Estimates for ideal, clean interfaces

Formula; Method; Remark; Interfacial work of separation [J/m2]
palmierite-type Ba3V2O8 (0001)/hexagonal InGaO3 (0001) stack; surrogate r2SCAN+rVV10; -; 0.5
Fm-3m Rh(111) on R32 Ni3Se2(01-12); surrogate r2SCAN+rVV10; -; 2.2
fcc Pd (111)/cubic SrF2 (110) stack; surrogate r2SCAN+rVV10; this method failed a lab check: work of separation; 0.6
cubic InP (111)B/trigonal MgO2H2 (0001) stack; surrogate r2SCAN+rVV10; -; 0.6